Estimates for ideal, clean interfaces

Q: What does ML-r2SCAN+rVV10 give for TiSi2(111) [Fddd] on δ-Ni2Si(101)?
A: The work of separation is 3.4 J/m^2.

Task: estimate the ML-r2SCAN+rVV10 result for rock-salt TbAs(100) on tetragonal Zr2Si(211).
Answer: work of separation 1.95 J/m^2

Task: estimate the ML-r2SCAN+rVV10 result for cubic YMg(100) on monoclinic Lu2WO6(100) (remark: this method failed a lab check: work of separation).
Answer: work of separation 2.62 J/m^2

Task: estimate the ML-r2SCAN+rVV10 result for hexagonal Cd(10-11) on cubic ScAl3(100).
Answer: work of separation 1.7 J/m^2

Task: estimate the ML-r2SCAN+rVV10 result for P63/mmc Be(0001) on P63/mmc Ti(10-11).
Answer: work of separation 3.97 J/m^2

Task: estimate the ML-r2SCAN+rVV10 result for hexagonal Tm(10-10) on cubic CsBr(110) (remark: this method failed a lab check: work of separation).
Answer: work of separation 0.54 J/m^2

Q: What does ML-r2SCAN+rVV10 give for fcc Co(100) on tetragonal CuInS2(101) (remark: this method failed a lab check: work of separation)?
A: The work of separation is 2.26 J/m^2.

Q: What does ML-r2SCAN+rVV10 give for cubic SrO(100) on PbFCl-type NdSF(001)?
A: The work of separation is 0.51 J/m^2.

Q: What does ML-r2SCAN+rVV10 give for Pm-3m NiAl(111) on Fm-3m HfO2(111) (remark: this method failed a lab check: work of separation)?
A: The work of separation is 1.28 J/m^2.

Task: estimate the ML-r2SCAN+rVV10 result for C15 YPt2(100) on hexagonal TiSe(10-10).
Answer: work of separation 1.93 J/m^2

Q: What does ML-r2SCAN+rVV10 give for orthorhombic HfSi(110) on γ-Sr2GeSe4(010) (remark: this method failed a lab check: work of separation)?
A: The work of separation is 1.02 J/m^2.

Task: estimate the ML-r2SCAN+rVV10 result for orthorhombic PdSi(101) on hexagonal BN(0001) (remark: this method failed a lab check: work of separation).
Answer: work of separation 0.38 J/m^2

Q: What does ML-r2SCAN+rVV10 give for tetragonal Ba2Nb5O9(001) on trirutile MgSb2O6(001) (remark: this method failed a lab check: work of separation)?
A: The work of separation is 2.92 J/m^2.

Q: What does ML-r2SCAN+rVV10 give for cubic ScS(100) on pyrochlore Bi2Ir2O7(111)?
A: The work of separation is 3.12 J/m^2.

Q: What does ML-r2SCAN+rVV10 give for rock-salt HoS(100) on orthorhombic Y3Ge5(011)?
A: The work of separation is 1.13 J/m^2.

Q: What does ML-r2SCAN+rVV10 give for Cmcm HfGe2(001) on Pnma LaCrO3(001) (remark: this method failed a lab check: work of separation)?
A: The work of separation is 1.63 J/m^2.

Q: What does ML-r2SCAN+rVV10 give for R-3c Zr3O(0001) on P-3m1 SrMg2N2(0001) (remark: this method failed a lab check: work of separation)?
A: The work of separation is 1.69 J/m^2.

Task: estimate the ML-r2SCAN+rVV10 result for Pm-3m Sc3InN(110) on Pm-3m NdCd(110).
Answer: work of separation 1.84 J/m^2

Q: What does ML-r2SCAN+rVV10 give for fcc Al(100) on C49 ZrSi2(010)?
A: The work of separation is 2.73 J/m^2.

Q: What does ML-r2SCAN+rVV10 give for cubic ZrC(100) on tetragonal Ca4Sb2O(001) (remark: this method failed a lab check: work of separation)?
A: The work of separation is 0.84 J/m^2.

Task: estimate the ML-r2SCAN+rVV10 result for tetragonal SrGa4(103) on tetragonal NbAs(001).
Answer: work of separation 2.76 J/m^2

Task: estimate the ML-r2SCAN+rVV10 result for tetragonal ZrO2(100) on monoclinic ZrS3(001).
Answer: work of separation 0.61 J/m^2

Q: What does ML-r2SCAN+rVV10 give for AlB2-type ThNi2(0001) on Heusler Co2MnSn(111)?
A: The work of separation is 4.85 J/m^2.

Task: estimate the ML-r2SCAN+rVV10 result for I4/mmm TiGa3(001) on Pm-3m Fe4N(110).
Answer: work of separation 3.26 J/m^2